Machine-learning estimates for possibly hypothetical materials (not first-principles results).

1. W(110)/β-gallia-type Ga2O3(010) interface: ML-r2SCAN+rVV10 (remark: this method failed a lab check) ideal work of separation 3.05 J m⁻²
2. Ti(0001)/B-terminated AlB2(0001) interface: ML-r2SCAN+rVV10 (remark: this method failed a lab check) ideal work of separation 5.97 J m⁻²
3. Pd(111) on TaSi2(0001) (C40 structure): ML-r2SCAN+rVV10 (remark: this method failed a lab check) ideal work of separation 4.90 J m⁻²
4. Sn(100) on TaN-ended Ta2N(11−21) (ε-Fe2N structure): ML-r2SCAN+rVV10 (remark: this method failed a lab check) ideal work of separation 2.37 J m⁻²
5. Cu(111)/Zr-terminated SrZrO3(010) interface: ML-r2SCAN+rVV10 (remark: this method failed a lab check) ideal work of separation 1.14 J m⁻²
6. Os(0001) on BaWO4(101) (scheelite structure): ML-r2SCAN+rVV10 (remark: this method failed a lab check) ideal work of separation 0.58 J m⁻²
7. Ir(111) on MgTiO3(0001) (ilmenite structure): ML-r2SCAN+rVV10 (remark: this method failed a lab check) ideal work of separation 0.83 J m⁻²
8. K(110)/Y2O3(110) interface: ML-r2SCAN+rVV10 (remark: this method failed a lab check) ideal work of separation 0.48 J m⁻²
9. CuAu(101)/corundum-type Ga2O3(11−20) interface: ML-r2SCAN+rVV10 (remark: this method failed a lab check) ideal work of separation 1.05 J m⁻²
10. Mo(110)/MoSi2(101) interface: ML-r2SCAN+rVV10 (remark: this method failed a lab check) ideal work of separation 4.60 J m⁻²
11. Cr(110)/MoN(10−11) interface: ML-r2SCAN+rVV10 (remark: this method failed a lab check) ideal work of separation 4.09 J m⁻²
12. Na(110)/LaInO3(001) interface: ML-r2SCAN+rVV10 (remark: this method failed a lab check) ideal work of separation 1.07 J m⁻²
13. CuZn(110)/Nb2O5(110) interface: ML-r2SCAN+rVV10 (remark: this method failed a lab check) ideal work of separation 0.83 J m⁻²
14. In(101)/LaScO3(001) interface: ML-r2SCAN+rVV10 (remark: this method failed a lab check) ideal work of separation 0.75 J m⁻²
15. Pd(001) on NiGe(011) (MnP structure): ML-r2SCAN+rVV10 (remark: this method failed a lab check) ideal work of separation 3.39 J m⁻²
16. Tl(0001) on Ti2N(101) (anti-rutile structure): ML-r2SCAN+rVV10 (remark: this method failed a lab check) ideal work of separation 1.83 J m⁻²